Approximate values from a learned model for possibly hypothetical materials (not first-principles results):

Calculations on LiLa6Al3Se14 (P3) with ML-hybrid DFT (HSE06) yield an optical permittivity ε_opt of 6.75. Calculations on Rb₃MnF₅ (I4/mcm, no. 140) with ML-hybrid DFT (HSE06) yield an optical permittivity ε_opt of 2.03.